Surrogate-model predictions

## ScPdSb (100)/SrS (100)
ML-r2SCAN+rVV10 results
work of interfacial separation: 1.2 J/m²

## Ta2GaC (0001)/rhombohedral Al2O3 (0001)
ML-r2SCAN+rVV10 results
remark: this method failed a lab check: work of separation
work of interfacial separation: 1.5 J/m²

## YGe3 (021)/CuTe (001)
ML-r2SCAN+rVV10 results
work of interfacial separation: 0.4 J/m²

## Au (111)/hexagonal NbN (10-10)
ML-r2SCAN+rVV10 results
work of interfacial separation: 1.2 J/m²

## AuSn (0001)/NbTe2 (20-1)
ML-r2SCAN+rVV10 results
work of interfacial separation: 0.9 J/m²

## Pd4Se (110)/TaO2 (101)
ML-r2SCAN+rVV10 results
work of interfacial separation: 2.5 J/m²

## LaNi2 (111)/TiW (100) [bcc (100)]
ML-r2SCAN+rVV10 results
work of interfacial separation: 2.8 J/m²

## MgI2 (01-11)/NaF (100)
ML-r2SCAN+rVV10 results
work of interfacial separation: 0.4 J/m²

## R-3m PtCoO2(0001) on Fm-3m Fe3Si(111)
ML-r2SCAN+rVV10 results
work of interfacial separation: 5.7 J/m²

## P-3m1 CaMg2Bi2(0001) on P63/mmc MoTe2(0001)
ML-r2SCAN+rVV10 results
work of interfacial separation: 0.4 J/m²

## Ce(111) on HfSi(111) (FeB structure)
ML-r2SCAN+rVV10 results
remark: this method has passed no lab check, and failed one on pairs that react
work of separation (WoS): 2.8 J/m²

## Pt (001)/WSi2 (001) (molybdenum disilicide structure)
ML-r2SCAN+rVV10 results
remark: this method has passed no lab check, and failed one on pairs that react
work of separation (WoS): 5.2 J/m²

## ScPd3 (110)/YGe3 (021)
ML-r2SCAN+rVV10 results
work of interfacial separation: 3.1 J/m²

## Mg (0001)/Y-terminated YB2 (0001) (aluminium diboride structure)
ML-r2SCAN+rVV10 results
remark: this method has passed no lab check, and failed one on pairs that react
work of separation (WoS): 1.6 J/m²

## Pm-3m NiAl(110) on Fd-3m SrPd2(110)
ML-r2SCAN+rVV10 results
work of interfacial separation: 2.7 J/m²

## MnPt (110)/Ni3S2 (10-11)
ML-r2SCAN+rVV10 results
work of interfacial separation: 2.2 J/m²